| Compound | Symmetry | System | Theory | Remark | Result |
|---|---|---|---|---|---|
| cubic Mo3Ga(100)/cubic MgAg(100) | - | - | ML-r2SCAN+rVV10 | this method failed a lab check | work of separation 2.8 J/m² |
| NdMg2AsIBr3 | Pccn, #56 | temperature: 300 | ML-r2SCAN+rVV10 | - | mean lattice thermal conductivity with one isotope of each element at 300 K by the Boltzmann equation in r2SCAN 1.0 W/(m K) |
| LiCaP | Imm2 | Mg on Li's site | an ML model of the study of a defect (r2SCAN+rVV10, against HSE06's band edges) | further charges may be stable | defect's formation energy in mid-gap, under the growth that favours it 0.1 eV |
| Cr3Ga on ZnS(001) | - | - | ML-r2SCAN with HSE06 band edges | this method failed a lab check | electron barrier 1.3 eV |
| trigonal CaI2(0001)/orthorhombic Sb2Se3(100) | - | - | ML-r2SCAN+rVV10 with HSE06 band edges | - | valence offset (film less substrate) -1.5 eV |
| Li on top of CdSe(10-10) | - | - | ML-DFT-r2SCAN | - | interface energy -4.0 J/m² |
| MnPd5Zn2 | I4/mmm, #139 | - | ML-DFT-PBEsol | - | predicted band gap 0.0 eV |
| Tb3CuSnS7 | P63, #173 | interchange of one Cu atom and one Sn atom, charge: 0 | ML-DFT-r2SCAN | - | energy to exchange two nearby atoms 2.8 eV |
| Na3SbO3 | I-43m, #217 | nitrogen substitutional on oxygen | ML-r2SCAN with HSE06 band edges | further charges may be stable | transition level above valence band (0/-1) 2.0 eV |
| largely disordered Al3Zr on amorphous Al2O3 | - | - | ML-DFT-r2SCAN | a learned potential made the glass | unrelaxed work of separation 1.8 J/m² |
| Br dissolved in Al at 800 K | - | - | ML-DFT-r2SCAN | - | free energy of segregation to grain boundaries -1.6 eV |
| AgBa2GaO4 | I-42m, #121 | silver vacancy diffusion, ion charge: 1, path: the easiest | ML-r2SCAN on a learned potential's paths | - | migration barrier 0.7 eV |
| a-Hf0.65Sr0.35O1.65 | - | - | ML-r2SCAN+rVV10 | a learned potential made the glass | Young's modulus 101 GPa |
| Ti3Ni4Sb2As2 | I-42m | - | ML-DFT-r2SCAN | - | mean electron effective mass 1.0 electron masses |
| RuSb on top of InAlAs2(001) | - | - | ML-DFT-r2SCAN | - | interface energy 0.8 J/m² |
| Y2Nb2AlPdS9 | P-31m, #162 | - | ML-HSE06+D3 | - | predicted band gap 0.1 eV |
| tetragonal Ni2B(101)/tetragonal MgGeP2(001) stack, lattice match 3 | - | - | ML-r2SCAN+rVV10 with HSE06 band edges | this method failed a lab check | electron barrier 1.3 eV |
| Ac5Te7 | C2/m, #12 | neutral vacant actinium site, at the Ac-rich extreme | ML-r2SCAN+rVV10 | - | formation energy 2.5 eV |
| junction between Ga0.5In0.5As and Ga0.1875Al0.8125P grown on In0.25Al0.75P(001) | - | - | ML-HSE06 with spin–orbit coupling | this method failed a lab check | hole barrier from the first layer into the second 1.1 eV |
| CdB2O4 | I-4, #82 | - | ML-DFT-HSE06 | - | predicted band gap 5.3 eV |
| junction between In0.3125Ga0.6875As0.75Sb0.25 and InP grown on InP(110) | - | - | ML-HSE06 with spin–orbit coupling | this method failed a lab check | hole barrier from the first layer into the second 0.7 eV |
| Ta4NiBO12 | P212121, #19 | temperature: 300 | ML-DFT-r2SCAN | - | mean lattice thermal conductivity with one isotope of each element at 300 K by the Boltzmann equation in r2SCAN 4 W/(m K) |
| Ge4TeS3 | R3m, #160 | interchange of one Ge atom and one Te atom, charge: 0 | ML-r2SCAN+rVV10 | - | energy to exchange two nearby atoms 1.2 eV |
| TiNi2Ga on top of 6H-SiC(000-1) | - | - | ML-r2SCAN with HSE06 band edges | this method failed a lab check | electron barrier 1.0 eV |